# Learned estimates of DFT results for possibly hypothetical materials (not calculations)

Formula; Symmetry; Method; Product of resistivity and electron mean free path along the most favourable axis [×10⁻¹⁶ Ω m²]
Ca2 Cu1 Ga1 Ge3 Pd3 Rh2; P4mm; ML-r²SCAN; 14
La2 Mg1 Rh3 Si4; P4̄m2; ML-r²SCAN; 11
Ni3 P5 Sm2; Ibam; ML-r²SCAN; 21
Ba4 Ga14 Ir2 Nd1 Th1; R3̄m; ML-r²SCAN; 28
NbPd5W4; P4/mmm; ML-r²SCAN; 7
NiFeIr3; P21/m; ML-r²SCAN; 12
Bi1 C2 Hf4 Sn1; P6̄m2; ML-r²SCAN; 10
BaPdPt2Ge2; P-3m1; ML-r²SCAN; 9
Ga4 Ir5 Pt3 Th1 Zn1; P4/mmm; ML-r²SCAN; 16
Au3 Pd6 Zn1; P2₁/m; ML-r²SCAN; 12
Au6 In1 Pd5; Cmmm; ML-r²SCAN; 11
Mg1 Nb4 Pt5; P4/mmm; ML-r²SCAN; 10
ErHf7Co5P59Pd7; P1; ML-r²SCAN; 51
Zr8MoY2; C2/m; ML-r²SCAN; 16
Y3Al15Ir6Os; C2/m; ML-r²SCAN; 13
Ga1 Hf2 O4; Imm2; ML-r²SCAN; 20